Surrogate-model predictions

Task: estimate the estimated HSE06 hybrid DFT result for the complex formed by a substitutional lithium impurity at the hafnium site and a substitutional yttrium impurity at the zirconium site in HfZrO₄ (HZO) [Pc] (an ordered alloy).
Answer: association energy (energy released on pairing) for Li_{Hf}′ + Y_{Zr}′ ⇌ (Li_{Hf}–Y_{Zr})′′ 0.36 eV

Q: What does ML-HSE06 hybrid DFT give for Sn on Hf's site next to interstitial H in HfSiO4 [I41/amd]?
A: The association energy (energy released on pairing) for Sn_{Hf}× + Hᵢ• ⇌ (Sn_{Hf}–Hᵢ)• is 0.11 eV.

Task: estimate the estimated HSE06 hybrid DFT result for the complex formed by a carbon interstitial defect and a manganese interstitial defect in monoclinic hafnium oxide (remark: shallow levels aren't counted).
Answer: (2-/3-) thermodynamic transition level above the valence band edge 4.93 eV

Q: What does estimated HSE06 hybrid DFT give for the complex formed by a substitutional lutetium impurity at the indium site and a substitutional oxygen impurity at the phosphorus site in zinc-blende indium phosphide [F4̄3m] (remark: shallow levels aren't counted)?
A: The (+/0) thermodynamic transition level above the valence band edge is 1.09 eV.